ML estimates for possibly hypothetical materials (not first-principles results):

Formula  Space group  System  Method  Diffusion energy barrier [eV]
Ti2W5  R-3m  W diffusion via vacancies, path: the easiest  ML-r2SCAN on a learned potential's paths  2.3
ZnPdF6  Ibca  F diffusion via vacancies, ion charge: -1, path: the easiest  ML-HSE06 on a learned potential's paths  0.8
PtGaS  P21  Ga diffusion via vacancies, ion charge: 3, path: the easiest  ML-HSE06 on a learned potential's paths  1.4
Ni2Mg3SeS4  I-4m2  Mg diffusion via vacancies, ion charge: 2, path: the easiest  ML-HSE06 on a learned potential's paths  0.7
CuAlSe2  I-42d  Cu diffusion via vacancies, ion charge: 1, path: the easiest  ML-r2SCAN on a learned potential's paths  0.8
Na2S3  Cmc21  Na diffusion via vacancies, ion charge: 1, path: the easiest  ML-HSE06 on a learned potential's paths  0.3
IrSbS  P213  S migration by the interstitial mechanism, path: the easiest  ML-r2SCAN on a learned potential's paths  1.1
CoBe8Te8  Pnma  Te migration by the interstitial mechanism, path: the easiest  ML-r2SCAN on a learned potential's paths  0.4
Sc4Te3  Cmmm  Te diffusion via vacancies, path: the easiest  ML-r2SCAN on a learned potential's paths  1.6
Ca2Ti3O8  C2/m  O diffusion via vacancies, ion charge: -2, path: the easiest  ML-r2SCAN+rVV10 on a learned potential's paths  0.7
FeO(OH)  Cm  Fe migration by the vacancy mechanism, charge: 2, path: the easiest  ML-HSE06 on a learned potential's paths  1.3
SnW2O6  C2/c  Sn diffusion via vacancies, ion charge: 2, path: the easiest  ML-HSE06 on a learned potential's paths  1.3